Estimated by a model fitted to DFT

orthorhombic HfO$_{2}$ (Pca2$_{1}$), Nb atom occupying a Hf lattice site next to an I atom occupying an O lattice site
functional: surrogate hybrid DFT (HSE06)
complex binding energy for I$_{\mathrm{O}}$′ + Nb$_{\mathrm{Hf}}$′ ⇌ (I$_{\mathrm{O}}$-Nb$_{\mathrm{Hf}}$)′′ (positive if bound): 1 eV